{"compound": "Li3AlBi2", "space_group": "Ibam", "system": "(010) surface, from the bulk band edges", "method": "ML-DFT-r2SCAN", "ionization potential [eV]": 3.69}
{"compound": "monoclinic strontium pyroborate (Sr2B2O5)", "space_group": "P2_1/c", "system": "(0 1 0)-oriented surface, from the bulk band edges", "method": "ML-DFT-r2SCAN", "ionization potential [eV]": 5.46}